Machine-learning estimates, not calculations

| Formula | Functional | Remark | W_sep [J m-2] |
|---|---|---|---|
| Co(0001) (P6_3/mmc) deposited on NiSi2(111) (Fm-3m) | ML-r2SCAN+rVV10 | - | 3.43 |
| Sc5Ge3(0001) (P6_3/mcm) deposited on Ta3AlC2(0001) (P6_3/mmc) | ML-r2SCAN+rVV10 | - | 3.65 |
| K2O(110) (Fm-3m) deposited on Cu2HgGeS4(110) (I-42m) | ML-r2SCAN+rVV10 | - | 1.24 |
| Ni3Sn4(001) (C2/m) deposited on CsPbF3(110) (Pm-3m) | ML-r2SCAN+rVV10 | this method failed a lab check: work of separation | 0.56 |
| Hf2Te(100) (C2/m) deposited on SrO(100) (Fm-3m) | ML-r2SCAN+rVV10 | this method failed a lab check: work of separation | 0.99 |
| SrHg(110) (Pm-3m) deposited on SnO2(110) (P4_2/mnm) | ML-r2SCAN+rVV10 | this method failed a lab check: work of separation | 2.13 |
| TmAu(110) (Pm-3m) deposited on Ta3Al2C(110) (P4_132) | ML-r2SCAN+rVV10 | - | 3.07 |
| PbTiO3(110) (Pm-3m) deposited on Bi2GeTe4(0001) (R-3m) | ML-r2SCAN+rVV10 | - | 0.2 |
| Cmcm Zr3AlN(001) on Fm-3m Ca(110) | ML-r2SCAN+rVV10 | - | 1.7 |
| SrSn(001) (Cmcm) deposited on PtCoO2(0001) (R-3m) | ML-r2SCAN+rVV10 | - | 3.37 |
| P-3m1 CaMg2N2(0001) on P-3m1 Rb2PtC2(11-20) | ML-r2SCAN+rVV10 | - | 0.63 |
| HfB2(0001) (P6/mmm) deposited on Mo2B(001) (I4/mcm) | ML-r2SCAN+rVV10 | - | 6.01 |
| LiPb(11-20) (R-3m) deposited on KZnF3(110) (Pm-3m) | ML-r2SCAN+rVV10 | this method failed a lab check: work of separation | 0.74 |
| NiAs(10-10) (P6_3/mmc) deposited on Ag2BaSnSe4(001) (I222) | ML-r2SCAN+rVV10 | this method failed a lab check: work of separation | 0.46 |
| TiAlN2(001) (P4/mmm) [rock salt (100)] deposited on PtSn2(111) (Fm-3m) | ML-r2SCAN+rVV10 | - | 1.42 |
| LaZn5(11-21) (P6/mmm) deposited on AuI(001) (P4_2/ncm) | ML-r2SCAN+rVV10 | this method failed a lab check: work of separation | 0.52 |
| Pt(001) on CoO-ended PtCoO2(01−11) (delafossite structure) | ML-r2SCAN+rVV10 | this method has passed no lab check, and failed one on pairs that react | 2.87 |
| interface between Ni(001) and Ni2Si(101) | ML-r2SCAN+rVV10 | this method has passed no lab check, and failed one on pairs that react | 4.44 |
| Lu(0001) (P6_3/mmc) deposited on ThN(100) (Fm-3m) | ML-r2SCAN+rVV10 | - | 2.23 |
| YSi(001) (Cmcm) deposited on Ti(10-10) (P6_3/mmc) | ML-r2SCAN+rVV10 | - | 2.97 |
| LiTl(100) (Pm-3m) deposited on ThRh3(100) (Pm-3m) | ML-r2SCAN+rVV10 | - | 3.04 |
| LiPb(10-11) (R-3m) deposited on Bi2O3(010) (P2_1/c) | ML-r2SCAN+rVV10 | this method failed a lab check: work of separation | 0.91 |
| P4/nmm BaHCl(001) on F-43m GaSb(110) | ML-r2SCAN+rVV10 | - | 0.21 |
| Ru5Si3(110) (Pbam) deposited on BaTiO3(11-20) (R3m) | ML-r2SCAN+rVV10 | this method failed a lab check: work of separation | 1.63 |
| ZrB12(111) (Fm-3m) deposited on Nb(110) (Im-3m) | ML-r2SCAN+rVV10 | - | 5.99 |
| Nb3Au(100) (Pm-3n) deposited on Hf5Te4(100) (I4/m) | ML-r2SCAN+rVV10 | - | 1.73 |
| NdGa2(10-11) (P6/mmm) deposited on BaF2(111) (Fm-3m) | ML-r2SCAN+rVV10 | this method failed a lab check: work of separation | 0.68 |
| Sr2Nb5O9(001) (P4/mmm) deposited on KI(110) (Fm-3m) | ML-r2SCAN+rVV10 | this method failed a lab check: work of separation | 0.5 |
| TiSe(10-10) (P6_3/mmc) deposited on TlF(100) (Pbcm) | ML-r2SCAN+rVV10 | this method failed a lab check: work of separation | 0.23 |
| TaRu(101) (P4/mmm) deposited on TiW(110) (Fd-3m) [bcc (110)] | ML-r2SCAN+rVV10 | - | 5.68 |
| Al(110) (Fm-3m) deposited on TaRuSb(110) (F-43m) | ML-r2SCAN+rVV10 | this method failed a lab check: work of separation | 2.51 |
| HfH2(101) (I4/mmm) deposited on Ti2GaC(0001) (P6_3/mmc) | ML-r2SCAN+rVV10 | - | 3.38 |